Surrogate-model predictions

ML-r²SCAN+rVV10 predicts that an InGaO₃(112̄0)/CsF(100) junction has a W_sep of 0.92 J m-2. ML-r²SCAN+rVV10 gives a TaON(100)/Ba₂HfS₄(001) junction a W_sep of 0.99 J m-2. ML-r²SCAN+rVV10 gives a hexagonal NbN(101̄0)/ZrRh₃(111) junction a W_sep of 2.97 J m-2. ML-r²SCAN+rVV10 gives R-3m Sr3P2O8(0001) on Fm-3m Na2Te(111) a W_sep of 0.88 J m-2. ML-r²SCAN+rVV10 predicts that a hexagonal C(0001)/Cu₂ZnGeSe₄(101) junction (remark: this method failed a lab check: work of separation) has a W_sep of 0.23 J m-2. ML-r²SCAN+rVV10 predicts that a Na(100)/PdTe₂(0001) junction has a W_sep of 1.17 J m-2. ML-r²SCAN+rVV10 gives a TmIn₃(100)/Ru₇B₃(101̄0) junction a W_sep of 3.58 J m-2. ML-r²SCAN+rVV10 gives the Nb(110)/RhSi(110) interface (remark: this method has passed no lab check, and failed one on pairs that react) a W_sep of 3.95 J m-2. ML-r²SCAN+rVV10 predicts that a Hf₃Si₂(110)/PdTe₂(0001) junction has a W_sep of 2.81 J m-2. ML-r²SCAN+rVV10 gives a PdCoO₂(0001)/Bi₂Ir₂O₇(110) junction a W_sep of 3.17 J m-2. ML-r²SCAN+rVV10 predicts that Pm-3m MgAu(100) on Cmcm CsCuO(100) (remark: this method failed a lab check: work of separation) has a W_sep of 0.89 J m-2. ML-r²SCAN+rVV10 predicts that a Mo₂B(001)/YGe₃(010) junction has a W_sep of 4.67 J m-2.